formula	space group	theory	shear modulus [GPa]
NaScAuHgAs2	P21/m	ML-r²SCAN+rVV10	21.2